# A fitted model's guesses (not first-principles results)

Formula	Symmetry	Functional	Drude plasma frequency [eV]
tetragonal Ga2LaSr	P4/mmm, tetragonal	ML-r²SCAN	4.3
Ca3Mg2Pd	C2/c	ML-r²SCAN	3.6
monoclinic Ni21Tm2B6	Cm, monoclinic	ML-r²SCAN	2.6
Sr2SbO2P2	C2/m	ML-r2SCAN+rVV10	2.3
orthorhombic W6Cr2Nb3Ta	Ama2, orthorhombic	ML-r²SCAN	4.8
SrAu3Zn2	P6/mmm	ML-r²SCAN	6.4
triclinic Mg5Zn3	P-1, triclinic	ML-r²SCAN	6.7
tetragonal Ni2Sc21Na3C6O24	P4/nmm, tetragonal	ML-r²SCAN	1.5